Within ML-DFT (r2SCAN), hexagonal Au₂GaSr in P6₃/mmc is found to have a Fermi velocity v_F (rms) of 9 ×10⁵ m/s.
Within ML-DFT (r2SCAN), monoclinic Al₄Mo₆Sr₂TaZn₂ in P2/m is found to have a L* (CIELAB colour) of 79.